| crystal | space group | case | theory | remark | result |
|---|---|---|---|---|---|
| tetragonal CoScBN | No. 129 | - | ML-r2SCAN meta-GGA | - | electrical resistivity at 300 K 21.8 μΩ-cm |
| hexagonal AuY4C2S | No. 187 | - | ML-HSE06 hybrid DFT | - | predicted band gap 0.00 eV |
| Zn5Ta4O15 | P-3m1 | O migration by the vacancy mechanism, charge: -2, path: the easiest | ML-r²SCAN on a learned potential's paths | - | E_mig 0.97 eV |
| hexagonal PrCsO2 | No. 194 | (10-10) face, from the bulk band edges | ML-HSE06 hybrid DFT | 4f levels left out | ionization potential 4.01 eV |
| amorphous C46B32N18Si4 at 2.781 g/cm³ | - | - | ML-r²SCAN+rVV10 | a learned potential made the glass | formation energy 0.04 eV atom⁻¹ |
| monoclinic Ir2SrBa3O9 | No. 15 | neutral vacancy on the O sublattice, O-rich | ML-r2SCAN meta-GGA | - | E_form 2.78 eV |
| monolayer BiOCl on Mg(0001) | - | - | ML-r²SCAN+rVV10 | - | ideal work of separation (unrelaxed) 0.33 J/m^2 |
| amorphous (TiO2)0.693(Al2O3)0.307 | - | - | ML-r²SCAN with HSE06's shift | a learned potential made the glass; this method failed a lab check | predicted Tauc gap energy E_T 4.16 eV |
| NiBi2 deposited on InP (001) | - | - | ML-r²SCAN with HSE06 band edges | this method failed a lab check | Φ_Bn 0.41 eV |
| V (110)/ThO2 (111) | - | - | ML-r²SCAN+rVV10 with HSE06 band edges | - | Φ_Bn 1.57 eV |
| monoclinic Ac6N2H4As5 | No. 14 | (100) face | ML-RPBE | - | ΔE_H (RPBE) -0.02 eV |
| Ba4Sr3F14 | P-3 | - | ML-r2SCAN meta-GGA | - | ε_∞ 2.31 |
| tetragonal HgMgGe2As4 | No. 82 | - | ML-r²SCANh | without LO-TO splitting | highest-frequency Γ mode without LO–TO splitting 307 1/cm |
| amorphous Y86Co9Zr5 oxide | - | - | ML-r²SCAN+rVV10 | a learned potential made the glass | mass density ρ_m 5.19 g/cm³ |
| cubic Cr4AlAgS8 | No. 216 | - | ML-r2SCAN meta-GGA | - | m_e* 0.67 m₀ |
| amorphous (Lu2O3)0.302(HfO2)0.561(Al2O3)0.137 | - | - | ML-r²SCAN with HSE06's shift | a learned potential made the glass; this method failed a lab check | predicted Tauc gap energy E_T 5.55 eV |
| NbN | P63/mmc | (0001) surface | ML-r2SCAN meta-GGA | - | WF 5.04 eV |
| monoclinic Sr4Si3AgOs8C4 | No. 8 | (010) face | ML-r²SCAN+rVV10 | - | WF 3.61 eV |
| amorphous Bi42As44Se14 | - | - | ML-r²SCAN+rVV10 | a learned potential made the glass | mass density ρ_m 6.66 g/cm³ |
| hexagonal BiSr2LiS | No. 194 | - | ML-r2SCAN meta-GGA | - | B_0 38.0 GPa |
| orthorhombic Sn2PaLiS5 | No. 36 | - | ML-r²SCAN+rVV10 | - | m_e* 11.0 m₀ |
| rhombohedral CuMgF6 | No. 148 | at 300 K | ML-r²SCAN+U | - | isotopically pure lattice thermal conductivity 8.1 W/m·K |
| trigonal Ir5Co4Cd9Ta2 | No. 156 | - | ML-r2SCAN meta-GGA | - | predicted band gap 0.00 eV |
| Er2Ge2O7 | C2/m | - | ML-HSE06 hybrid DFT | 4f levels left out | predicted band gap 5.88 eV |